Estimates, from a fitted model

# ML-estimated bulk modulus B [gigapascals]; ML-estimated thermal conductivity [W m⁻¹ K⁻¹]; ML-estimated Debye temperature [K]; ML-estimated polycrystalline Young's modulus [GPa]
Sn0.4Sb0.6 | 42.9 18.3 197 60
Sc6SBi2 | 75 1.94 264 95
Ba0.96Sr0.04 | 9.5 12.0 111 13.2
CePt10Sc2 | 202 17.7 276 221
CuTaSeO | 125 3.03 249 126
Ba0.92Ni4Sn6.5Bi5.5 (No. 204) | 74 14.2 212 89
CoO4Ru2 | 201 7.4 418 151
BeAs2H4O4 (No. 92) | 19.3 2.05 298 30.5